Estimates, from a fitted model

For each compound: ML-estimated fundamental band gap [eV]; ML-estimated volume per atom [Å³]
LiPrO₂ | 4.83, 12.9
EuMg₂As₂ | 1.17, 25
Sc₂Ag₃As₃O₁₂ | 3.17, 13.1
B₁.₉Lu₀.₁O₃ | 6.85, 10.0
CdAl₂Se₃.₆S₀.₄ [Fd-3m, no. 227] | 2.90, 24
RbAlSe₂O₆ | 5.39, 15.0
KBe₁.₄Zn₀.₆BBr₂O₃ [R32, no. 155] | 6.75, 19.2
Zn₀.₉₁Mg₀.₀₉Ga₂O₄ [Fd-3m, no. 227] | 4.59, 10.4
Sr2Zn(OH)6 | 5.23, 10.1
Rb6Pt3IBr19 | 1.71, 32
tellurium dibromide [Pnma, no. 62] | 1.99, 34
Cu6AsSe5Br | 1.17, 20
Ga₁.₂₉Sb₀.₇₁O₀.₃ | 0.58, 23
AgBi(GeSe₃)₂ | 1.23, 26
AgHgSe₀.₉₄S₀.₀₆Br | 1.99, 28
Ho0.08Gd0.92H2NO5 | 4.87, 10.1
Ba₂Bi₂S₃O₂ | 1.75, 25
RbGaSe2 | 2.71, 30
Ni₀.₉₇Zn₀.₀₃O | 3.84, 9.1
Sn₀.₅₃Ge₀.₄₇O₂ | 3.96, 10.7
Cd₀.₉₂Mg₀.₀₈Te | 1.68, 33
Gd0.47Sm0.53ScO3 | 5.57, 12.7
Mg₀.₂₅Sr₀.₇₅H₄N₂ | 3.92, 10.6
Zn₀.₉₃Cd₀.₀₇Te | 2.21, 28